Estimated by a model fitted to DFT

cubic CdTe (F-43m, No. 216), Cd-vacancy-assisted migration of Cd-site Sc, zinc-blende, 1- charge state
functional: estimated DFT (r2SCAN)
migration barrier: 1.22 eV

monoclinic O2Zr (P2_1/c, No. 14), Ta diffusing interstitially, monoclinic, 1+ charge state
functional: estimated DFT (r2SCAN)
migration barrier: 2.73 eV

cubic NZr (Fm-3m, No. 225), Zr-vacancy-assisted migration of Zr-site Bi, rock-salt
functional: ML-estimated DFT (r2SCAN)
migration barrier: 3.99 eV

cubic Ge (Fd-3m, No. 227), Ge-vacancy-assisted migration of Ge-site vanadium, diamond-cubic, 2+ charge state
functional: estimated DFT (r2SCAN)
migration barrier: 1.43 eV

hexagonal GaN (P6_3mc, No. 186), Mn diffusing interstitially, wurtzite, 1+ charge state
functional: ML-DFT (r2SCAN)
migration barrier: 1.2 eV

tetragonal O2Sn (P4_2/mnm, No. 136), Re diffusing interstitially, rutile, 3+ charge state
functional: ML-estimated DFT (r2SCAN)
migration barrier: 1.5 eV

hexagonal Se2W (P6_3/mmc, No. 194), B diffusing interstitially, bulk 2H, 1- charge state
functional: surrogate DFT (r2SCAN)
migration barrier: 1.27 eV

InGaAs2 (P-4m2), Mn migration by the interstitial mechanism, ordered zinc-blende, charge 0
functional: ML-DFT (r2SCAN)
migration barrier: 0.3 eV

cubic SeZn (F-43m, No. 216), Se-vacancy-assisted migration of Se-site Si, zinc-blende, neutral charge state
functional: estimated DFT (r2SCAN)
migration barrier: 1.81 eV

cubic SZn (F-43m, No. 216), S-vacancy-assisted migration of S-site As, zinc-blende, 3+ charge state
functional: ML-predicted hybrid DFT (HSE06)
migration barrier: 1.69 eV

SiC (P63mc), Ca migration by the vacancy mechanism, 4H, on C's site, paired with a vacancy of C, charge +2
functional: ML-DFT (r2SCAN)
migration barrier: 4.5 eV

hexagonal BN (P6_3/mmc, No. 194), I diffusing interstitially, hexagonal, 1+ charge state
functional: ML-hybrid DFT (HSE06)
migration barrier: 0.25 eV

cubic Si (Fd-3m, No. 227), Sn diffusing interstitially, diamond-cubic, 1+ charge state
functional: estimated DFT (r2SCAN)
migration barrier: 1.18 eV

tetragonal O2Ti (I4_1/amd, No. 141), O-vacancy-assisted migration of O-site Cl, anatase, 1+ charge state
functional: ML-DFT (r2SCAN)
migration barrier: 2.67 eV

In2O3 (Ia-3), Ni migration by the interstitial mechanism, bixbyite, charge +1
functional: surrogate DFT (r2SCAN)
migration barrier: 0.61 eV

cubic Al5O12Y3 (Ia-3d, No. 230), Ga diffusing interstitially, garnet, 1- charge state
functional: ML-hybrid DFT (HSE06)
migration barrier: 0.7 eV